Surrogate-model predictions for possibly hypothetical materials

With ML-r²SCAN, we obtain for BaNbF7 in #19 a highest LO phonon frequency at Γ of 692 cm-1. With ML-r²SCAN, we obtain for PrAl(BO3)2 in #148 a highest LO phonon frequency at Γ of 1439 cm-1. Calculations on Er2(SO3)3 in #2 with ML-r²SCAN yield a highest LO phonon frequency at Γ of 1157 cm-1. With ML-r²SCAN, we obtain for CsGd2CuTe4 in #12 a highest LO phonon frequency at Γ of 172 cm-1. Calculations on ScC2IO6 in #12 with ML-r²SCAN yield a highest LO phonon frequency at Γ of 1635 cm-1. With ML-r²SCAN, we obtain for ordered Hf1.5Zr2.5BeZn3N8 in #38 a highest LO phonon frequency at Γ of 865 cm-1. Calculations on K2SbTe4As in #8 with ML-r²SCAN+rVV10 yield a highest LO phonon frequency at Γ of 194 cm-1. With ML-r²SCAN, we obtain for Cd2Cu3Si5Ir5S20 in #2 a highest LO phonon frequency at Γ of 587 cm-1. Calculations on SrSe (strontium monoselenide) in #160 with ML-r²SCAN+rVV10 yield a highest LO phonon frequency at Γ of 203 cm-1. Calculations on Cu2MnHfS4 in #121 with ML-r²SCAN yield a highest LO phonon frequency at Γ of 377 cm-1. With ML-r²SCAN+rVV10, we obtain for Ba2CaIn2As4 in #12 a highest LO phonon frequency at Γ of 248 cm-1. Calculations on ordered MgSiAs0.5P1.5 in #5 with ML-r²SCAN+rVV10 yield a highest LO phonon frequency at Γ of 513 cm-1.